Estimated by a model fitted to DFT

Task: estimate the ML-r²SCAN+rVV10 result for hexagonal Tc(0001) on a rock-salt LiF(100) substrate (remark: this method failed a lab check: work of separation).
Answer: work of separation 0.48 J/m²

Q: What does ML-r²SCAN+rVV10 give for Pm-3m TmIn3(110) on Fm-3m Ag(100)?
A: The work of separation is 1.79 J/m².

Q: What does ML-r²SCAN+rVV10 give for Pm-3m TbHg(111) on Fm-3m CaF2(111) (remark: this method failed a lab check: work of separation)?
A: The work of separation is 0.65 J/m².

Q: What does ML-r²SCAN+rVV10 give for W(110) on ZrSi(210) (FeB structure) (remark: this method has passed no lab check, and failed one on pairs that react)?
A: The work of separation is 4.05 J/m².

Task: estimate the ML-r²SCAN+rVV10 result for Pmmn Ag3Sn(100) on P-3m1 HfTe2(0001).
Answer: work of separation 0.55 J/m²

Q: What does ML-r²SCAN+rVV10 give for orthorhombic Pd3Te2(021) on a trigonal BaMg2P2(0001) substrate (remark: this method failed a lab check: work of separation)?
A: The work of separation is 1.4 J/m².

Task: estimate the ML-r²SCAN+rVV10 result for tetragonal V3B2(100) on a tetragonal KrF2(112) substrate (remark: this method failed a lab check: work of separation).
Answer: work of separation 7.51 J/m²

Task: estimate the ML-r²SCAN+rVV10 result for AgMg(110) on CaSnO3(001) (orthorhombic perovskite structure) (remark: this method failed a lab check: a work of adhesion's change between two substrates).
Answer: work of separation 1.8 J/m²

Q: What does ML-r²SCAN+rVV10 give for rock-salt TbAs(100) on a hexagonal MgB2(10-11) substrate?
A: The work of separation is 1.27 J/m².

Task: estimate the ML-r²SCAN+rVV10 result for Pm-3n Nb3Ge(111) on Pmn21 WTe2(001).
Answer: work of separation 1.72 J/m²

Task: estimate the ML-r²SCAN+rVV10 result for Fm-3m HfC(100) on P-421m BaS3(001) (remark: this method failed a lab check: work of separation).
Answer: work of separation 1.01 J/m²

Q: What does ML-r²SCAN+rVV10 give for cubic DyH2(111) on an orthorhombic Al2TiO5(010) substrate (remark: this method failed a lab check: work of separation)?
A: The work of separation is 1.5 J/m².

Task: estimate the ML-r²SCAN+rVV10 result for P63mc MoN(11-20) on Cmc21 Ca3Ti2O7(110) (remark: this method failed a lab check: work of separation).
Answer: work of separation 1.77 J/m²

Task: estimate the ML-r²SCAN+rVV10 result for tetragonal BaS3(101) on a tetragonal CuInSe2(101) substrate.
Answer: work of separation 0.48 J/m²

Q: What does ML-r²SCAN+rVV10 give for I-42d CuInSe2(110) on Fd-3m Ge(100)?
A: The work of separation is 0.89 J/m².

Q: What does ML-r²SCAN+rVV10 give for hexagonal Ti(10-11) on a D022 NbGa3(101) substrate?
A: The work of separation is 3.84 J/m².

Q: What does ML-r²SCAN+rVV10 give for Fd-3m Si(110) on Fddd Sc2S3(001)?
A: The work of separation is 1.43 J/m².

Task: estimate the ML-r²SCAN+rVV10 result for Fd-3m LiGa(111) on Pnma TiSi(001).
Answer: work of separation 1.46 J/m²

Q: What does ML-r²SCAN+rVV10 give for Pbcn W2C(101) on Fd-3m ZnAl2S4(111) (remark: this method failed a lab check: work of separation)?
A: The work of separation is 2.38 J/m².

Q: What does ML-r²SCAN+rVV10 give for wurtz-stannite Cu2CdSiSe4(110) on a trigonal CaCd2P2(10-11) substrate?
A: The work of separation is 0.56 J/m².

Task: estimate the ML-r²SCAN+rVV10 result for bcc Cr(110) on a perovskite SrBiO3(010) substrate (remark: this method failed a lab check: work of separation).
Answer: work of separation 4.05 J/m²

Task: estimate the ML-r²SCAN+rVV10 result for cubic TiW(110) [bcc (110)] on a monoclinic Cu2SiSe3(010) substrate (remark: this method failed a lab check: work of separation).
Answer: work of separation 2.98 J/m²

Task: estimate the ML-r²SCAN+rVV10 result for Cmcm Pd3S(001) on I4/mmm In(110).
Answer: work of separation 2.62 J/m²

Task: estimate the ML-r²SCAN+rVV10 result for Pm-3m YZn(100) on P6/mmm SrAg5(10-10).
Answer: work of separation 2.49 J/m²